Values estimated by a neural network for real and hypothetical materials (not calculations):

ML-HSE run on PbBe₃O₄(0001) surface [P-62c], from the bulk band edges finished: ionization potential = 5.55 eV
ML-HSE run on Ti2PuO2(PO4)2 [C2/m] finished: estimated E_gap = 1.40 eV
ML-r²SCAN+rVV10 run on silicon carbide (110) [F-43m] deposited on lithium orthoniobate (110) (remark: this method failed a lab check) finished: work of interfacial separation = 1.42 J/m^2
ML-HSE run on Ti₁₁Nb₃V₃CrIn₃Ga₂ [P1] finished: estimated E_gap = 0.00 eV